Approximate values: calculated results with some random noise added.

Note on crystalline NbAlN2 on amorphous HfO2 with 4.5 O/nm² between them (remark: a learned potential made the glass; doubtful): hole injection barrier with approximate r2SCAN with HSE06 band edges is 3.7 eV.
If approximate r2SCAN with HSE06 band edges is used for the Ni3Sn4/SiGe(110) metal-semiconductor junction (remark: this method failed its lab check), the resulting hole injection barrier is 0.55 eV.
If approximate r2SCAN+rVV10 with HSE06 band edges is used for Pnma Co2Si(001) on P21/m V2O5(001) (remark: this method failed a lab check: a barrier's change between two metals on one substrate), the resulting hole injection barrier is 1.99 eV.
The entry for crystalline Hf3TiC4 on amorphous Al2O3 with 7 O/nm² between them (remark: a learned potential made the glass; doubtful) records the approximate r2SCAN with HSE06 band edges hole injection barrier as about 4.1 eV.
In the case of the PtSi/O-terminated diamond(001) metal-semiconductor junction (remark: this method failed its lab check), the hole injection barrier from approximate r2SCAN with HSE06 band edges is 2.12 eV.
We report the approximate r2SCAN with HSE06 band edges hole injection barrier for MoSi2 on ZnSe(110) (remark: this method failed a lab check: a barrier's change between two contacts on one III–V crystal; this method failed a lab check: a barrier's change between two nitrides or other such compounds on Si or Ge) as 1.52 eV.
Within approximate r2SCAN+rVV10 with HSE06 band edges, the hole injection barrier for the HoRh(110)/GaSb(110) interface (remark: this method failed a lab check: a barrier's change between two metals on one substrate; 4f levels left out) comes to about -0.3 eV.
Within the approximate r2SCAN with HSE06 band edges approximation, the hole injection barrier for the ScGe/AlN(000-1) metal-semiconductor junction (remark: this method failed its lab check) takes the value 3.18 eV.
According to approximate r2SCAN with HSE06 band edges, the hole injection barrier for the NbAu2/6H-SiC(000-1) metal-semiconductor junction (remark: this method failed its lab check) equals 0.8 eV.
Property: hole injection barrier; system: Pd3Tc on amorphous SiO2 (remark: a learned potential made the glass; doubtful); approximate r2SCAN with HSE06 band edges value: about 4.14 eV.
The value we adopt for the approximate r2SCAN with HSE06 band edges hole injection barrier of crystalline Nb3TiN4 on a ZrO2 substrate, interfacial oxygen 7 nm⁻² (remark: a learned potential made the glass; doubtful) is about 3.2 eV.
Applied to the NbAs2(001)/SrHfO3(001) interface (remark: this method failed a lab check: a barrier's change between two metals on one substrate), approximate r2SCAN+rVV10 with HSE06 band edges gives the hole injection barrier as about 4.69 eV.
Modelling R-3m SrSn2As2(0001) on R3m ZrCl2(0001) (remark: this method failed a lab check: a barrier's change between two metals on one substrate) with approximate r2SCAN+rVV10 with HSE06 band edges, one finds that the hole injection barrier is 0.7 eV.
